# Predictions of a model fitted to DFT for possibly hypothetical materials (not calculations)

| Compound | Symmetry | System | Theory | Remark | Result |
|---|---|---|---|---|---|
| H8C7O3 | P-62m | - | ML-r²SCAN+rVV10 | - | formation energy -0.31 eV per atom |
| C$_{14}$H$_{21}$NO$_{4}$ | P$\bar{1}$ | (012) surface, from the bulk band edges | ML-r2SCAN | - | ionization potential 5.56 eV |
| CdI2-type manganous iodide | - | - | ML-r²SCAN+U+rVV10 and HSE06 | - | static dielectric constant 8.1 |
| amorphous SiYON (31.1 at.% Si, 3.5 at.% Y, 61.5 at.% O and 3.9 at.% N) | - | - | ML-r²SCAN+rVV10 | a learned potential made the glass | density 2.58 g/cm³ |
| amorphous magnesium gallium silicon oxide (Ga/(Mg+Ga+Si) = 0.2, Si/(Mg+Ga+Si) = 0.09) | - | - | ML-r2SCAN | a learned potential made the glass | formation energy -2.69 eV/atom |
| amorphous Au76Zn16Al8 oxide | - | - | ML-r2SCAN | a learned potential made the glass | static dielectric constant 13.8 |
| LuIn$_{3}$O$_{6}$ | C2/c | - | ML-r2SCAN | - | formation energy -2.32 eV per atom |
| BeIn3SiAs5 | P2 | Al on Si's site | an ML model of the study of a defect (r²SCAN, against HSE06's band edges) | further charges may be stable | defect's formation energy in mid-gap, under the growth that favours it -0.21 eV |
| Ga$_{2}$MoO$_{6}$ | P4$_{2}$/mnm | - | ML-r2SCAN | - | mean lattice thermal conductivity with one isotope of each element at 300 K by the Boltzmann equation in r2SCAN 5.1 W/(m K) |
| Si$_{26}$SnGe$_{3}$C$_{24}$ | P$\bar{1}$ | - | ML-r2SCAN | - | hole mass 0.78 m_e |
| Lu$_{2}$TlB$_{3}$ | P$\bar{3}$m1 | B and Tl on each other's sites, charge: 0 | ML-r2SCAN | - | energy to exchange two nearby atoms 4.30 eV |
| SrCoO(AsO$_{4}$) | C2/c | - | ML-r²SCAN+U | - | formation energy -1.96 eV per atom |
| Cu$_{2}$AsGeSeS$_{3}$ | Cm | neutral copper vacancy, copper chemical potential at its upper limit | ML-r2SCAN | - | formation energy 0.56 eV |
| Sr$_{5}$Si$_{2}$P$_{6}$ | Pbam | (010) surface | ML-r²SCAN+rVV10 | - | surface energy 0.86 J/m² |
| Mg(0001)/Bi$_{2}$Se$_{3}$(0001) stack | - | - | ML-r²SCAN+rVV10 with HSE06 band edges | this method failed a lab check | electron barrier -0.88 eV |
| Zr$_{3}$Pd$_{2}$PtIn$_{3}$ | P$\bar{6}$2m | - | ML-r2SCAN | - | plasma frequency 2.52 eV |